Crystal	Space group	Functional	Result
InP (110) [F$\bar{4}$3m]/CaPtF$_6$ (01$\bar{1}$2) [R$\bar{3}$] interface	-	ML-r²SCAN+rVV10 with HSE06 band edges	band offset VBM(InP) − VBM(CaPtF$_6$) 3.21 eV
LaGa$_9$PdRhAu	P$\bar{1}$	ML-r2SCAN	unscreened plasma frequency 4.45 eV